Approximate values: calculated results with some random noise added.

The approximate r2SCAN meta-GGA relative energy of the interface interstitial (main interface site as zero) for an interstitial Li atom at the Si0.5Ge0.5-on-Si(001) interface (1.69×10¹⁴ per cm²) (remark: the alloy is an ordered stand-in) is -0.02 eV.
The approximate r²SCAN+rVV10 with HSE06 band edges prediction for the conduction-band offset (MoTeS minus HfSe2) of the 2D heterostructure MoTeS/HfSe2 is about 0.2 eV.
According to approximate r²SCAN with HSE06 band edges, the Schottky barrier height for electrons for a ZrRu/AlGaN2 (0001) Schottky junction (remark: this method failed its lab check) equals 1.3 eV.
Note on the Hf vacancy adjacent to a P atom occupying a Si lattice site in tetragonal HfSiO4 (I41/amd) (remark: the host may rearrange around P_Si–v_Hf(+1); P_Si–v_Hf can rearrange into a lower defect): ε(1+/1-) − Ev with approximate PBE0 is 1.8 eV.
[approximate HSE06 hybrid DFT] The three-dimensional migration energy for vanadium migration by the interstitial mechanism in SrTiO3 (I4/mcm, tetragonal, charge +5) is 2.38 eV.
The approximate r²SCAN+rVV10 with HSE06 band edges prediction for the Schottky barrier height for electrons of P4/nmm ZrSiSe (001) on Fd-3m ZnGa2O4 (100) (remark: this method failed a lab check: a barrier's change between two metals on one substrate) is 0.37 eV.
